Estimated by a model fitted to DFT

Within ML-estimated r2SCAN+rVV10, the MgAu(111) (Pm3̄m)/In(110) (I4/mmm) interface is found to have a work of separation of 1.58 J/m².

Within ML-estimated r2SCAN+rVV10, the Mg₃Nb₆O₁₁(0001) (P3̄m1)/Na₂O(110) (Fm3̄m) interface is found to have a work of separation of 1.66 J/m².

Fm-3m SrO(100) on I4mm Pb2ZrTiO6(110) [perovskite (100)] was studied in ML-estimated r2SCAN+rVV10, where its work of separation equals 1.14 J/m².

Within ML-estimated r2SCAN+rVV10, the Co₂MnGa(110) (Fm3̄m)/Zr₃AlN(001) (Cmcm) interface is found to have a work of separation of 3.58 J/m².

Within ML-estimated r2SCAN+rVV10, F-43m CdS(110) on Pm-3m CsBr(110) is found to have a work of separation of 0.46 J/m².

the Cr(100) (Im3̄m)/Ti₃InN(100) (Pm3̄m) interface was studied in ML-estimated r2SCAN+rVV10, where its work of separation equals 4.38 J/m².

the CuCrO₂(11̄02) (R3̄m)/Na₃AgO₂(110) (Ibam) interface was studied in ML-estimated r2SCAN+rVV10, where its work of separation equals 1.53 J/m².

Within ML-estimated r2SCAN+rVV10, the PdCu₃(100) (Pm3̄m)/Nb₅N₆(101̄0) (P6₃/mcm) interface is found to have a work of separation of 3.48 J/m².

Within ML-estimated r2SCAN+rVV10, the K₃P(101̄0) (P6₃/mmc)/YScO₃(110) (Pnma) interface is found to have a work of separation of 1.03 J/m².

the PdF₄(110) (Fdd2)/Pb₂OClF(001) (Cmme) interface was studied in ML-estimated r2SCAN+rVV10, where its work of separation equals 1.35 J/m².

the Ti(0001) (P6₃/mmc)/InN(0001)A (P6₃mc) interface was studied in ML-estimated r2SCAN+rVV10 (remark: this method failed a lab check: work of separation), where its work of separation equals 4.17 J/m².

Within ML-estimated r2SCAN+rVV10, the Nd(0001) (P6₃/mmc)/LaB₆(111) (Pm3̄m) interface is found to have a work of separation of 2.15 J/m².

the GaO₂H(100) (Pnma)/GeTe(112̄0) (R3m) interface was studied in ML-estimated r2SCAN+rVV10, where its work of separation equals 0.43 J/m².

the TbHg(110) (Pm3̄m)/InGaSb₂(001) (P4̄m2) [zincblende (100)] interface was studied in ML-estimated r2SCAN+rVV10 (remark: this method failed a lab check: work of separation), where its work of separation equals 1.7 J/m².

CuAu(101) on SnO2(100) (rutile structure) was studied in ML-estimated r2SCAN+rVV10 (remark: this method failed a lab check: a work of adhesion's change between two substrates), where its work of separation equals 0.89 J/m².

the Sr₃GeO(010) (Pnma)/B(011̄2) (R3̄m) interface was studied in ML-estimated r2SCAN+rVV10, where its work of separation equals 2.36 J/m².

the B₆P(101̄1) (R3̄m)/FeSi(110) (P2₁3) interface was studied in ML-estimated r2SCAN+rVV10, where its work of separation equals 3.68 J/m².

Within ML-estimated r2SCAN+rVV10, I4/mmm Mn3Ga(001) on I4/mmm In(101) is found to have a work of separation of 2.25 J/m².

Within ML-estimated r2SCAN+rVV10, Pm-3m ScPt3(100) on I4/mmm K2MgH4(001) (remark: this method failed a lab check: work of separation) is found to have a work of separation of 1.33 J/m².

the SrAs(101̄0) (P6̄2m)/In₄Se₃(010) (Pnnm) interface was studied in ML-estimated r2SCAN+rVV10, where its work of separation equals 0.61 J/m².

Within ML-estimated r2SCAN+rVV10, the Mg(0001) (P6₃/mmc)/CoPt(100) (P4/mmm) interface is found to have a work of separation of 3.63 J/m².

Within ML-estimated r2SCAN+rVV10, Pm-3m Ba3SnO(100) on P21212 Pd7Se4(010) is found to have a work of separation of 2.18 J/m².

Within ML-estimated r2SCAN+rVV10, I222 Ag2BaSnSe4(001) on Pca21 HfO2(100) is found to have a work of separation of 0.66 J/m².

the Hf₃AlN(010) (Cmcm)/LaGaO₃(100) (Pnma) interface was studied in ML-estimated r2SCAN+rVV10 (remark: this method failed a lab check: work of separation), where its work of separation equals 3.02 J/m².